Machine-learning estimates for materials that may not exist

ML-HSE06+SOC gives Zn0.5Cd0.5Se/In0.0625Al0.9375As on InP(001) (remark: this method failed a lab check) a valence band lineup (first layer measured from the second layer) of -0.56 eV.

ML-r²SCAN predicts that a-Hf-Ti (23 at.% Ti, balance Hf) (remark: a learned potential made the glass) has a density (d) of 12.03 g/cm^3.

ML-r²SCAN gives amorphous Si40Ca33Ba27 oxynitride with 23% N (remark: a learned potential made the glass) a static dielectric constant ε0 of 12.6.

ML-HSE06 predicts that Ba₂Sn₃SiO₁₀ in C2/m has a predicted bandgap energy of 3.84 eV.

ML-r²SCAN gives the indium–vanadium anti-site defect pair in InVO₄ in C2/m (charge: 0) a formation energy of a pair of neighbouring anti-site defects of 2.77 eV.

ML-r2SCAN with HSE06 band edges gives PtAl₂ on an α-Ga₂O₃(112̄0) substrate (remark: this method failed a lab check) a φBn of 0.24 eV.

ML-r²SCAN gives amorphous SiO2/HfO2 with an oxide layer of 75% Ba and 25% Rb (remark: a learned potential made the glass; this method failed a lab check; the HfO2 is largely crystalline) a threshold voltage shift ΔVth of -1.555 V.

an ML model of the study of adsorption in HSE06+D4 (starting from r2SCAN's structures) predicts that the (011) surface plane of MgRuSi in Pnma has an energy of adsorption of OH from the D4-corrected HSE06 hybrid functional of -1.56 eV.

ML-RPBE predicts that the (001) surface plane of Pd₂MnAl in I4/mmm has a N adsorption energy (RPBE) of 0.12 eV.

ML-PBEsol predicts that Ti₃Mn₄AlH in Pmmm has a predicted bandgap energy of 0.00 eV.

ML-PBEsol predicts that MgP₆N₁₂H₄ in Cmce has a predicted bandgap energy of 4.38 eV.

ML-r²SCAN predicts that a neutral P vacancy in MgAl3SiP5 in C222 (P-rich) has a formation energy of 3.81 eV.

ML-r2SCAN+rVV10 gives non-crystalline ITZO (In:Sn:Zn = 59:28:13) (remark: a learned potential made the glass) a Young's modulus E of 112 GPa.

ML-r²SCAN gives Hf2Ta4Al3C3 in C2/c (remark: without LO-TO splitting) a highest Γ-point phonon frequency of 682 cm^-1.

ML-HSE06 gives the (103) surface plane of BaCl₂·H₂O in Pnma (from the bulk band edges) an IP of 7.77 eV.

ML-r2SCAN+rVV10 predicts that B8P4Pb2SeBr8 in P-1 has a conduction-band effective mass of 1.25 m0.

ML-r²SCAN gives the (101̄7) surface plane of W₄Co₇Si in R3̄m an electron work function of 4.61 eV.

ML-r²SCAN gives Y₅Np₂B₂PC₅ in I4̄2m a bulk modulus B0 of 109 GPa.

ML-r²SCAN gives Ga₅Ge₂Bi in Pm a formation energy per atom of 0.07 eV per atom.

ML-r²SCAN gives BeCu on InGaAs2(110) an areal energy density of the interface of 1.23 J/m².

ML-r2SCAN and HSE06 predicts that Ce₂Ta₂O₇Cl₂ in C2/m has a static dielectric constant ε0 of 26.2.

ML-r2SCAN+rVV10 predicts that ML PtS₂/CoSi₂(111) has a work per unit area to rigidly separate the interface of 0.58 J/m².

ML-HSE06+SOC predicts that the In₀.₉₃₇₅Ga₀.₀₆₂₅As/In₀.₀₆₂₅Al₀.₁₈₇₅Ga₀.₇₅As₀.₂₅Sb₀.₇₅ interface (substrate: GaSb(001)) (remark: this method failed a lab check) has a conduction band lineup (second layer measured from the first layer) of 0.77 eV.

ML-r²SCAN gives ReTe4 in Pnnm a mean linear CTE at 300 K of 12.0 ppm/K.